## BaPdCuAu3 (P-6m2)
ML-r²SCAN results
G-modulus: 35.6 GPa